# Neural-network predictions for real and hypothetical materials (not simulated directly)

Crystal, Symmetry, Functional, Direct optical absorption coefficient α at λ = 589 nm [per μm]
C20H8O2, P21/c, ML-r2SCAN+rVV10 shifted to the HSE06 gap, 0.1
CaGa2SeS3, No. 2, ML-r2SCAN shifted to the HSE06 gap, 0.0
potassium thulium telluride K3Tm11Te18, No. 12, ML-r2SCAN+rVV10 shifted to the HSE06 gap, 0.4
Cs8InGa2Sb3Pb2, No. 38, ML-r2SCAN shifted to the HSE06 gap, 29.9
K3UGe2Se6, No. 12, ML-r2SCAN+rVV10 shifted to the HSE06 gap, 5.4
CaB4Te4S3, No. 97, ML-r2SCAN shifted to the HSE06 gap, 0.1
C12H14BrCuN2, P-1, ML-r2SCAN+rVV10 shifted to the HSE06 gap, 0.0
Ca3(VO4)2, No. 166, ML-r2SCAN shifted to the HSE06 gap, 0.0
Tl3Cd2GeBr9, P-3m1, ML-r2SCAN+rVV10 shifted to the HSE06 gap, 0.0
rubidium gallium sulfide RbGaS3, No. 14, ML-r2SCAN+rVV10 shifted to the HSE06 gap, 0.0
thallium mercury chloride Tl2HgCl8, No. 36, ML-r2SCAN shifted to the HSE06 gap + spin-orbit coupling, 0.0
KPrCdS3, R3m, ML-r2SCAN+rVV10 shifted to the HSE06 gap, 0.0
LiTl2AsF6, No. 225, ML-r2SCAN shifted to the HSE06 gap, 0.0
thallium lanthanum sulfide Tl3LaS3, No. 83, ML-r2SCAN+rVV10 shifted to the HSE06 gap, 0.3
K4TaWSe4S2, C2, ML-r2SCAN+rVV10 shifted to the HSE06 gap, 0.6
RbCo(SeO4)2, P-1, ML-r2SCAN+U shifted to the HSE06 gap, 0.0
ordered CaSi0.5Ge0.5P2O8, No. 69, ML-r2SCAN shifted to the HSE06 gap, 0.0
tantalum titanium aluminum nitride Ta5Ti2AlN12, No. 15, ML-r2SCAN shifted to the HSE06 gap, 2.9
chromium titanium niobium oxide CrTiNbO6, No. 102, ML-r2SCAN+U shifted to the HSE06 gap, 0.0
SrCu2(PO4)2, No. 2, ML-r2SCAN shifted to the HSE06 gap, 0.0
YAl2CrPbS6, No. 62, ML-r2SCAN shifted to the HSE06 gap, 0.2
orthorhombic Ba2SiP4, -, ML-r2SCAN+rVV10 shifted to the HSE06 gap, 5.5
Rb6HCl2F3, No. 12, ML-r2SCAN+rVV10 shifted to the HSE06 gap, 0.0
Tl2TeI2Br4, I4/m, ML-r2SCAN+rVV10 shifted to the HSE06 gap, 0.0